glassy 63.9SiO2–25.9P2O5–10.2Al2O3 (mol%)
functional: ML-r2SCAN
remark: a learned potential made the glass
static relative permittivity εr: 4.22

Y2O3(110) (bixbyite structure)/Pt3Sn(111) interface
functional: ML-r2SCAN+rVV10
remark: this method failed a lab check
work of interfacial separation per unit area: 1.41 J/m²

bilayer AcTe2Se
functional: ML-r2SCAN+rVV10
remark: this method failed a lab check
separation work: 0.361 J/m²

Sr2Ag2Ge (C2/m)
functional: ML-r2SCAN
rigidity modulus: 18.8 GPa

YSnSbS6 (P-42_1m)
functional: ML-r2SCAN
incompressibility: 38.5 GPa

amorphous As19Sb9Sn6Se66
functional: ML-r2SCAN with HSE06's shift
remark: a learned potential made the glass; this method failed a lab check
estimated Tauc gap: 1.39 eV

Cd3W–ZrO2 interface
functional: ML-r2SCAN
remark: a learned potential made the glass; this method failed a lab check
Φm,eff: 3.90 eV

BSnTaO6 (Pc), (110)-oriented surface
functional: ML-r2SCAN
ionization potential: 7.85 eV

melt-quenched amorphous Co61B30Re9
functional: ML-r2SCAN
remark: a learned potential made the glass
formation energy per atom: 0.03 eV per atom

MgCoOSe (P6_3mc)
functional: ML-r2SCAN+rVV10
enthalpy of formation: -1.42 eV per atom

Nb4Sn3PbO16 (P-42_1m)
functional: ML-r2SCAN+U
incompressibility: 176 GPa

glassy Ba24Se42Te34
functional: ML-r2SCAN with HSE06's shift
remark: a learned potential made the glass; this method failed a lab check
estimated Tauc gap: 1.28 eV

Si(001) contacted by RhGa, with interfacial Se
functional: ML-r2SCAN with HSE06 band edges
remark: this method failed a lab check
electron barrier height: 0.45 eV

glassy AlO0.435N0.71
functional: ML-r2SCAN+rVV10
remark: a learned potential made the glass
Young's modulus (Y): 210 GPa

tin(II) iodide (SnI2) (C2/m), (110)-oriented surface, from the bulk band edges
functional: ML-HSE06
ionization potential: 5.91 eV

Bi4Ta2O11 (P-1), (101)-oriented surface, from the bulk band edges
functional: ML-HSE06
ionization potential: 6.21 eV

CoPdGd2O6 (Cmmm)
functional: ML-r2SCAN+U
enthalpy of formation: -2.36 eV per atom

HgCdO2 (R-3m), nitrogen substituting for oxygen (N_O)
functional: ML-r2SCAN with HSE06 band edges
remark: further charges may be stable
charge-state transition level (0/-) referenced to the VBM: 1.62 eV

orthorhombic ScGe2(021) contact to rhombohedral Sb2TeSe2(0001)
functional: ML-r2SCAN+rVV10 with HSE06 band edges
remark: this method failed a lab check
electron barrier height: -0.12 eV

InxAl1−xAs (x = 0.875)/In0.9375Ga0.0625P0.9375Sb0.0625 heterojunction (substrate: In0.5Al0.5As(001))
functional: ML-HSE06 with spin–orbit coupling
remark: this method failed a lab check
CBO (second layer relative to the first layer): 0.25 eV

monoclinic As2Se3(010) covered by rhombohedral Ni3Se2(01-12)
functional: ML-r2SCAN+rVV10
remark: this method failed a lab check
interface separation energy: 0.48 J/m²

C8H5F (P2_1), fluorine-site vacancy (V_F)
functional: ML-r2SCAN with HSE06 band edges
remark: further charges may be stable
charge-state transition level (0/-) referenced to the VBM: 3.67 eV

TlRb7As2O (Pm)
functional: ML-r2SCAN
estimated electronic band gap: 0.64 eV

hexagonal Hf(10-11) contact to cubic ZnAl2O4(100), fit 4
functional: ML-r2SCAN+rVV10 with HSE06 band edges
remark: this method failed a lab check
electron barrier height: 1.66 eV